Output of a DFT surrogate for real and hypothetical materials

| compound | symmetry | method | result |
|---|---|---|---|
| Al₃P₃Si₁₀ | Pmm2 | ML-r²SCAN+rVV10 | bulk elastic modulus 93 GPa |
| KS₇Sc₃Tl₂ | C2 | ML-r2SCAN | static ε_r 24 |
| LaPt(101̄0) slab | P6₃/mmc | ML-r²SCAN+rVV10 | workfunction 2.5 eV |
| As₂BaPd₂(013) slab | P2₁/m | ML-r²SCAN+rVV10 | workfunction 3.7 eV |